At the ML-r²SCAN+rVV10 level, ML GeS/NbS$_{2}$ shows an unrelaxed separation energy per unit area of 0.40 J/m2.
At the ML-r²SCAN+rVV10 level, monolayer antimonene on Os(10-10) shows an unrelaxed separation energy per unit area of 3.14 J/m2.
At the ML-r²SCAN+rVV10 level, ML arsenene/Pb(111) shows an unrelaxed separation energy per unit area of 0.41 J/m2.
At the ML-r²SCAN+rVV10 level, ML WSe$_{2}$/RuO$_{2}$(110) shows an unrelaxed separation energy per unit area of 0.42 J/m2.
According to ML-r²SCAN+rVV10, ML PtTe$_{2}$/Mg(10$\bar{1}$0) has an unrelaxed separation energy per unit area of 0.76 J/m2.
At the ML-r²SCAN+rVV10 level, ML h-BN/VS$_{2}$ shows an unrelaxed separation energy per unit area of 0.29 J/m2.
According to ML-r²SCAN+rVV10, ML GeSe/Cd(0001) has an unrelaxed separation energy per unit area of 0.55 J/m2.
According to ML-r²SCAN+rVV10, ML α-In$_{2}$Se$_{3}$ (octahedral In down)/W(110) has an unrelaxed separation energy per unit area of 5.17 J/m2.
At the ML-r²SCAN+rVV10 level, ML GaTe/Bi(0001) shows an unrelaxed separation energy per unit area of 0.23 J/m2.
According to ML-r²SCAN+rVV10, ML WS$_{2}$/Ni(111) has an unrelaxed separation energy per unit area of 1.23 J/m2.
According to ML-r²SCAN+rVV10, ML GaTe/Re(10$\bar{1}$0) has an unrelaxed separation energy per unit area of 1.98 J/m2.
At the ML-r²SCAN+rVV10 level, ML antimonene/Ru(10$\bar{1}$1) shows an unrelaxed separation energy per unit area of 2.75 J/m2.
According to ML-r²SCAN+rVV10, monolayer SnS2 on Ti(10-11) has an unrelaxed separation energy per unit area of 8.98 J/m2.
At the ML-r²SCAN+rVV10 level, ML Bi$_{2}$Te$_{3}$/Pd(110) shows an unrelaxed separation energy per unit area of 2.61 J/m2.
At the ML-r²SCAN+rVV10 level, ML InSe/Ag(100) shows an unrelaxed separation energy per unit area of 0.60 J/m2.
At the ML-r²SCAN+rVV10 level, monolayer ZrNCl on ZrSiSe shows an unrelaxed separation energy per unit area of 0.23 J/m2.